Surrogate-model predictions for possibly hypothetical materials (not simulated directly):

| Formula | Space group | Functional | Electronic permittivity by r2SCAN |
|---|---|---|---|
| AgFe2NaS4 | P422 | ML-r2SCAN | 7.94 |